Output of a DFT surrogate for known or invented materials (not calculations)

When a-Al-Si-La-O (cation ratio Al:Si:La = 48:31:21) is calculated with ML-r2SCAN+rVV10 (remark: a learned potential made the glass), the density is 3.70 g/cm³.
We ran ML-r2SCAN+rVV10 on amorphous germanium-arsenic-antimony-selenium (33 at.% Ge, 13 at.% As, 5 at.% Sb and 49 at.% Se) (remark: a learned potential made the glass) and found that its density is 4.67 g/cm³.
When a-Hf-Lu-Ta-Al-O (cation ratio Hf:Lu:Ta:Al = 68:12:12:8) is calculated with ML-r2SCAN+rVV10 (remark: a learned potential made the glass), the density is 8.94 g/cm³.
We ran ML-r2SCAN+rVV10 on amorphous Si69Mg31 oxide (remark: a learned potential made the glass) and found that its density is 2.52 g/cm³.
When iron-cobalt-molybdenum metallic glass (73 at.% Fe, 21 at.% Co and 6 at.% Mo) is calculated with ML-r²SCAN (remark: a learned potential made the glass), the density is 8.11 g/cm³.
We ran ML-r2SCAN+rVV10 on amorphous germanium-tellurium-selenium (61 at.% Ge, 15 at.% Te and 24 at.% Se) (remark: a learned potential made the glass) and found that its density is 5.12 g/cm³.
When zirconium-yttrium metallic glass (64 at.% Zr and 36 at.% Y) is calculated with ML-r²SCAN (remark: a learned potential made the glass), the density is 5.65 g/cm³.
When amorphous Co64K24Zn12 oxide is calculated with ML-r2SCAN+rVV10 (remark: a learned potential made the glass), the density is 4.52 g/cm³.
We ran ML-r2SCAN+rVV10 on amorphous germanium-tellurium-selenium (32 at.% Ge, 42 at.% Te and 26 at.% Se) (remark: a learned potential made the glass) and found that its density is 4.97 g/cm³.
When a-Sn-Zr-Ga-O (cation ratio Sn:Zr:Ga = 63:27:10) is calculated with ML-r2SCAN+rVV10 (remark: a learned potential made the glass), the density is 6.15 g/cm³.
When amorphous tungsten-nitrogen (78 at.% W and 22 at.% N) is calculated with ML-r²SCAN (remark: a learned potential made the glass), the density is 16.62 g/cm³.
We ran ML-r2SCAN+rVV10 on amorphous Zn/Al-doped In2O3 (6 cation % Zn and 4 cation % Al) (remark: a learned potential made the glass) and found that its density is 6.72 g/cm³.